Formula & Space group & Functional & Speed of longitudinal sound waves [km s⁻¹] \\
\hline
Co$_3$PdAs$_2$ & P4mm, no. 99 & ML-DFT (r2SCAN) & 4.92 \\